Estimates for ideal, clean interfaces

the CuMnAs (001)/indium (110) interface was studied in surrogate r²SCAN+rVV10, where its work of separation equals 2.07 J/m².
Within surrogate r²SCAN+rVV10, the LaCd (111)/scandium monosilicide (001) interface is found to have a work of separation of 1.88 J/m².
Within surrogate r²SCAN+rVV10, the magnesium (10-10)/HoHg (100) interface is found to have a work of separation of 1.78 J/m².
Within surrogate r²SCAN+rVV10, the copper (110)/barium fluoride (110) interface (remark: this method failed a lab check: work of separation) is found to have a work of separation of 0.55 J/m².
Within surrogate r²SCAN+rVV10, the aluminum nitride (0001)B/RbSmO2 (0001) interface is found to have a work of separation of 0.82 J/m².
Within surrogate r²SCAN+rVV10, a rhodium (111) coating on strontium molybdate (001) (scheelite type) (remark: this method failed a lab check: a work of adhesion's change between two substrates) is found to have a work of separation of 0.95 J/m².
Within surrogate r²SCAN+rVV10, an osmium (0001) coating on N-terminated ditantalum nitride (11−21) (ε-Fe2N type) (remark: this method has passed no lab check, and failed one on pairs that react) is found to have a work of separation of 3.6 J/m².
a tungsten (110) coating on Ta-terminated tantalum nitride (0001) (ε-TaN structure) was studied in surrogate r²SCAN+rVV10 (remark: this method has passed no lab check, and failed one on pairs that react), where its work of separation equals 6.33 J/m².
the LiPd (10-11)/diiron boride (001) interface was studied in surrogate r²SCAN+rVV10, where its work of separation equals 3.55 J/m².
Within surrogate r²SCAN+rVV10, I41/amd YSi2(101) on P4/mmm CoPt(001) is found to have a work of separation of 4.71 J/m².
the magnesium scandium sulfide (110)/NbRuSb (110) interface was studied in surrogate r²SCAN+rVV10, where its work of separation equals 1.53 J/m².
Within surrogate r²SCAN+rVV10, a platinum (001) coating on tantalum disilicide (11−21) (C40 type) (remark: this method has passed no lab check, and failed one on pairs that react) is found to have a work of separation of 4.85 J/m².
Within surrogate r²SCAN+rVV10, the copper(II) sulfide (0001)/aluminum (111) interface is found to have a work of separation of 1.62 J/m².
Within surrogate r²SCAN+rVV10, the yttrium dihydride (111)/Pt6Si5 (001) interface is found to have a work of separation of 2.86 J/m².
P-3m1 Sc2C(0001) on R-3m Ti8C5(0001) was studied in surrogate r²SCAN+rVV10, where its work of separation equals 3.57 J/m².
the lead (100)/silver gallium selenide (101) interface was studied in surrogate r²SCAN+rVV10 (remark: this method failed a lab check: work of separation), where its work of separation equals 0.6 J/m².
Within surrogate r²SCAN+rVV10, the FeCo (110)/trivanadium silicide (100) interface is found to have a work of separation of 4.54 J/m².
Within surrogate r²SCAN+rVV10, the red lead (100)/BiGaO3 (100) interface is found to have a work of separation of 0.73 J/m².
Within surrogate r²SCAN+rVV10, the copper(I) chloride (110)/PbTi3O7 (100) interface is found to have a work of separation of 0.56 J/m².
Within surrogate r²SCAN+rVV10, the Ta3B2 (110)/hafnium silicate (101) interface (remark: this method failed a lab check: work of separation) is found to have a work of separation of 2.43 J/m².
Within surrogate r²SCAN+rVV10, the nickel monosilicide (001)/barium hexafluoronickelate(IV) (11-20) interface (remark: this method failed a lab check: work of separation) is found to have a work of separation of 2.44 J/m².
Within surrogate r²SCAN+rVV10, the BST50 (110) [perovskite (100)]/zinc selenide (100) interface is found to have a work of separation of 1.14 J/m².
Within surrogate r²SCAN+rVV10, the Ti2AlN (0001)/nickel phosphorus trisulfide (001) interface (remark: this method failed a lab check: work of separation) is found to have a work of separation of 3.3 J/m².
I4/mcm Ni2B(101) on P-3m1 SrZn2As2(10-11) was studied in surrogate r²SCAN+rVV10 (remark: this method failed a lab check: work of separation), where its work of separation equals 2.12 J/m².